Neural-network predictions

According to ML-r²SCAN, a neutral O vacancy in Ca2Ir3O9 [I23] (O-rich) has a Δμ_tot of 0.1 μB.
According to ML-r²SCAN, a neutral Sr vacancy in SrSnTe3 [Pnma] (Sr-rich) has a Δμ_tot of 0.0 μB.
At the ML-r²SCAN level, a neutral Cu vacancy in CoCuO2 [R-3m] (Cu-rich) shows a Δμ_tot of 1.0 μB.
According to ML-r²SCAN, a neutral Zn vacancy in Pt3Zn [Pm-3m] (Zn-rich) has a Δμ_tot of 0.0 μB.
According to ML-r²SCAN, a neutral As vacancy in AsHf [I4_1md] (As-rich) has a Δμ_tot of 0.0 μB.
At the ML-r²SCAN level, a neutral Ni vacancy in Al5B2Mg2Ni [P4/mbm] (Ni-rich) shows a Δμ_tot of 0.0 μB.
At the ML-r²SCAN level, a neutral O vacancy in Ba4Ta2O9 [Cccm] (O-rich) shows a Δμ_tot of 0.0 μB.
According to ML-r²SCAN, a neutral P vacancy in C2PW5 [I4/mcm] (P-rich) has a Δμ_tot of 0.0 μB.
According to ML-r²SCAN+rVV10, a neutral Y vacancy in GaS5Sr2Y [Cmc2_1] (Y-rich) has a Δμ_tot of 0.9 μB.
According to ML-r²SCAN, a neutral Tl vacancy in LiZnTlGeP4 [I-4] (Tl-rich) has a Δμ_tot of 0.1 μB.
According to ML-r²SCAN, a neutral Ga vacancy in GaNNb2 [P6_3/mmc] (Ga-rich) has a Δμ_tot of 0.0 μB.
At the ML-r²SCAN level, a neutral Ge vacancy in BaAl4GeO9 [Cm] (Ge-rich) shows a Δμ_tot of 0.3 μB.
At the ML-r²SCAN level, a neutral Ca vacancy in Sr2Ca2NiB28 [Fm-3m] (Ca-rich) shows a Δμ_tot of 0.0 μB.
At the ML-r²SCAN+rVV10 level, a neutral Se vacancy in ZnHg2Cd2Se5 [I-4m2] (Se-rich) shows a Δμ_tot of 0.0 μB.
At the ML-r²SCAN level, a neutral O vacancy in Zn4B6O12Te [P4/nbm] (O-rich) shows a Δμ_tot of 0.0 μB.
According to ML-r²SCAN, a neutral O vacancy in YKO4 [P2/c] (O-rich) has a Δμ_tot of 0.0 μB.
According to ML-r²SCAN, a neutral Ge vacancy in YAlGe [I4/mmm] (Ge-rich) has a Δμ_tot of 0.0 μB.
According to ML-r²SCAN, a neutral Ca vacancy in BaCaN4O12 [C2/m] (Ca-rich) has a Δμ_tot of 1.8 μB.
According to ML-r²SCAN, a neutral Ba vacancy in AgBaF6 [P-1] (Ba-rich) has a Δμ_tot of 0.0 μB.
According to ML-r²SCAN, a neutral Zn vacancy in GeZn3 [Pmmn] (Zn-rich) has a Δμ_tot of 0.0 μB.
At the ML-r²SCAN level, a neutral P vacancy in yttrium metaphosphate [Cc] (P-rich) shows a Δμ_tot of 1.0 μB.
At the ML-r²SCAN+rVV10 level, a neutral Zn vacancy in chalcopyrite zinc tin antimonide (Zn-rich) shows a Δμ_tot of 0.0 μB.
At the ML-r²SCAN level, a neutral Zn vacancy in Ir4SrZn8 [I4/mmm] (Zn-rich) shows a Δμ_tot of 0.0 μB.
At the ML-r²SCAN level, a neutral Mo vacancy in Ag2Mo3Si5 [Pmmn] (Mo-rich) shows a Δμ_tot of 0.0 μB.